Machine-learning estimates, not calculations

* Pnnm PtGe2(110) on Fm-3m Cu(110): ML-estimated r²SCAN+rVV10 work of separation 2.5 J/m²
* film of PbTi3O7 (101) [P2_1/m] on YCuS2 (001) [Pnma]: ML-estimated r²SCAN+rVV10 work of separation 0.5 J/m²
* interface between Sr (001) and molybdenum disilicide-structured WSi2 (110): ML-estimated r²SCAN+rVV10 (remark: this method has passed no lab check, and failed one on pairs that react) work of separation 1.7 J/m²
* film of Ru7B3 (11-20) [P6_3mc] on IrO2 (110) [P4_2/mnm]: ML-estimated r²SCAN+rVV10 work of separation 3.2 J/m²
* film of BaO (100) [Fm-3m] on As2O5 (100) [P2_12_12_1]: ML-estimated r²SCAN+rVV10 work of separation 1.5 J/m²
* film of LaRh2 (100) [Fd-3m] on ZrSiS (001) [P4/nmm]: ML-estimated r²SCAN+rVV10 work of separation 1.9 J/m²
* film of MoO2 (101) [P4_2/mnm] on CdSnAs2 (101) [I-42d]: ML-estimated r²SCAN+rVV10 (remark: this method failed a lab check: work of separation) work of separation 0.7 J/m²
* film of NbAs (001) [I4_1md] on Pd3Te2 (010) [Cmcm]: ML-estimated r²SCAN+rVV10 work of separation 3.1 J/m²
* Pm-3m RuAl(100) on I-42d CdSnAs2(110): ML-estimated r²SCAN+rVV10 (remark: this method failed a lab check: work of separation) work of separation 3.6 J/m²
* film of LaSe (100) [Fm-3m] on HoS (100) [Fm-3m]: ML-estimated r²SCAN+rVV10 work of separation 0.9 J/m²
* P4/mmm Ba2Nb5O9(001) on P42/mnm MoO2(100): ML-estimated r²SCAN+rVV10 work of separation 1.9 J/m²
* film of PtSn2 (111) [Fm-3m] on FeAs2 (001) [Pnnm]: ML-estimated r²SCAN+rVV10 (remark: this method failed a lab check: work of separation) work of separation 1.5 J/m²
* film of TaGe2 (10-10) [P6_222] on SrF2 (110) [Fm-3m]: ML-estimated r²SCAN+rVV10 (remark: this method failed a lab check: work of separation) work of separation 1 J/m²
* film of V6Si5 (110) [Ibam] on PdGe (011) [Pnma]: ML-estimated r²SCAN+rVV10 work of separation 2.6 J/m²
* film of V3B4 (112) [Immm] on Ni (110) [Fm-3m]: ML-estimated r²SCAN+rVV10 work of separation 4.6 J/m²
* film of BeF2 (10-10) [P3_121] on SrCl2 (110) [Fm-3m]: ML-estimated r²SCAN+rVV10 work of separation 0.7 J/m²
* film of W2C (010) [Pbcn] on Ta5Ge3 (110) [I4/mcm]: ML-estimated r²SCAN+rVV10 work of separation 5.5 J/m²
* film of Al (111) [Fm-3m] on GeS (001) [Pnma]: ML-estimated r²SCAN+rVV10 (remark: this method failed a lab check: work of separation) work of separation 0.4 J/m²
* Fm-3m ZrC(100) on Cmcm ZrSi2(010): ML-estimated r²SCAN+rVV10 work of separation 2.6 J/m²
* film of NbBO4 (100) [I4_1/amd] on ScNiBi (110) [F-43m]: ML-estimated r²SCAN+rVV10 work of separation 1.3 J/m²
* film of Sb2S3 (100) [Pnma] on Ba4Sb2O (001) [I4/mmm]: ML-estimated r²SCAN+rVV10 work of separation 0.7 J/m²
* interface between La (001) and SiC (110) (zinc blende type): ML-estimated r²SCAN+rVV10 (remark: this method failed its lab check) work of separation 2.8 J/m²
* film of C (100) [Fd-3m] on CaZnF4 (001) [I4_1/a]: ML-estimated r²SCAN+rVV10 work of separation 0.4 J/m²
* interface between Sn (100) and FeB-structured TiB (101): ML-estimated r²SCAN+rVV10 (remark: this method has passed no lab check, and failed one on pairs that react) work of separation 2.3 J/m²